ML estimates for real and hypothetical materials:

ML-HSE06 run on Rb2Se2 (P63/mmc, No. 194) finished: estimated electronic band gap = 1.89 eV
ML-HSE06 run on MgO3 (C2/m) finished: estimated electronic band gap = 3.88 eV
an ML model of an optimally tuned hybrid with spin-orbit coupling run on CaCdZn2Se4 (I-42m, No. 121) finished: estimated electronic band gap = 2.86 eV
ML-HSE06 run on Hf6In2As5N5 (P4/n, No. 85) finished: estimated electronic band gap = 0.12 eV
ML-HSE06 run on Sr3AgBiO6 (C2/m, No. 12) finished: estimated electronic band gap = 2.30 eV
ML-HSE06 run on Li3InN2 (Ia-3) finished: estimated electronic band gap = 2.30 eV
ML-DD-RSH-CAM with spin-orbit coupling run on TiSbSe (Pnma, No. 62) finished: estimated electronic band gap = 0.40 eV
ML-HSE06 run on Y3ScC2Se2 (P3m1, No. 156) finished: estimated electronic band gap = 0.42 eV
ML-HSE06 run on Ba2BiSb3Te8 (C2/m, No. 12) finished: estimated electronic band gap = 0.91 eV
ML-HSE06 run on InRuO4 (P1, No. 1) finished: estimated electronic band gap = 1.62 eV
ML-DD-r2SCANH with spin-orbit coupling run on Ag2ZnAsSeS3 (P1, No. 1) finished: estimated electronic band gap = 1.55 eV
ML-HSEsol run on CaBe7Ge8Sb16 (I-4, No. 82) finished: estimated electronic band gap = 0.45 eV
ML-DD-RSH-CAM with spin-orbit coupling run on In2(GeN2)3 (R-3c, No. 167) finished: estimated electronic band gap = 2.72 eV
ML-HSE06 run on BeSiAsP (I212121, No. 24) finished: estimated electronic band gap = 1.55 eV
ML-HSE06 run on Ba3LiIO7 (Cmcm, No. 63) finished: estimated electronic band gap = 4.07 eV
ML-HSE06 run on Ca3Zn8RuO16 (P1, No. 1) finished: estimated electronic band gap = 1.50 eV
ML-HSE06 run on Al3RhO6 (P3, No. 143) finished: estimated electronic band gap = 4.08 eV
ML-HSE06 run on C13H16N2O9 (P21) finished: estimated electronic band gap = 4.30 eV
ML-HSE06 run on Na4AgCl5 (Immm, No. 71) finished: estimated electronic band gap = 4.27 eV
ML-HSE06 run on La2NiMnSe5 (Cmc21) finished: estimated electronic band gap = 0.23 eV
ML-GW (G₀W₀@r2SCAN) run on Bi8Te3Se3S6 (Pmc21) finished: estimated electronic band gap = 1.13 eV
ML-HSE06 run on ZnAs2V2Se8 (Imm2, No. 44) finished: estimated electronic band gap = 1.00 eV
ML-HSE06 run on BeAl4S7 (C2) finished: estimated electronic band gap = 3.82 eV
ML-HSE06 run on RbK2Ac(PO4)2 (P-3m1) finished: estimated electronic band gap = 6.46 eV
ML-HSE06 run on BaCr2(As2O7)2 (P-1) finished: estimated electronic band gap = 4.52 eV
ML-GW (G₀W₀@r2SCAN) run on ordered Mg1.5Hg0.5Bi6Te9.5S1.5 (C2, No. 5) finished: estimated electronic band gap = 0.95 eV
ML-HSE06 run on Zr4O7F (P-43m) finished: estimated electronic band gap = 0.05 eV
ML-DD-RSH-CAM with spin-orbit coupling run on TlVO2F2 (Amm2, No. 38) finished: estimated electronic band gap = 4.64 eV
ML-HSE06 run on NaCuGe2Te3 (Cm, No. 8) finished: estimated electronic band gap = 1.00 eV
ML-HSE06 run on LaLuO3 (Pnma, No. 62) finished: estimated electronic band gap = 6.49 eV
ML-HSE06 run on MgNiPb6O12 (P-6, No. 174) finished: estimated electronic band gap = 0.96 eV
ML-HSE06 run on TlSm2LuO6 (P21/c, No. 14) (remark: 4f levels left out) finished: estimated electronic band gap = 3.89 eV